Estimates, from a fitted model

# ML-estimated longitudinal sound velocity [km/s]; ML-estimated bulk modulus [GPa]; ML-estimated Debye characteristic temperature [K]
CdHgSn2P4 is 4.4, 65, 266
Cr2MgC is 7.0, 140, 586
Ba0.92Ni4Sb4.15Sn7.85 is 4.2, 80, 263
Nd2Zr1.99Ti0.01O7 is 6.7, 160, 513
tetragonal Pt0.99Fe0.01S2 (#136) is 3.7, 51, 251
CuFe0.9Ru0.1Sb is 4.4, 100, 279
ZrNi0.93Co0.07Sb is 5.1, 130, 330
Cd0.7Zn0.3S is 4.5, 64, 246
Ge0.1Si0.9C1.017B0.015 is 11, 210, 1027
SC is 2.8, 4.1, 137
Ba0.92Ni4Sb8.83Sn3.17 (Im-3) is 4.2, 79, 262
Sr2ZnAs2 is 4.2, 48, 272
Tl0.7P0.3 is 2.3, 32, 124
Ni4Sn6.8Sb5.2 is 4.2, 90, 253
chalcopyrite ZnSiSb2 is 4.5, 59, 280
EuTiAu is 3.1, 60, 180